| formula | symmetry | method | effective mass (holes) [m_e] |
|---|---|---|---|
| Li₃Pb₂ClF₆ | C2, #5 | ML-DFT-r2SCAN | 2.5 |
| Li₂Al₂Si₁₈Te₈SeS₃₁ | C2/m, #12 | ML-DFT-r2SCAN | 3 |
| C₆H₁₄N₈O₄S₂ | C2/c, #15 | ML-r²SCAN+rVV10 | 7 |
| K₂CdZn₂O₄ (potassium cadmium zinc oxide) | C2/m, #12 | ML-DFT-r2SCAN | 2.2 |
| C31H16ZnF13N2 | P1 | ML-r²SCAN+rVV10 | 9 |
| SrHfN₂ (strontium hafnium nitride) | R-3, #148 | ML-DFT-r2SCAN | 0.7 |
| TiVO₄ (titanium vanadium oxide) | P-42₁m, #113 | ML-r²SCAN+U | 4 |
| NaY₂F₇ (sodium yttrium fluoride) | R-3m, #166 | ML-DFT-r2SCAN | 5 |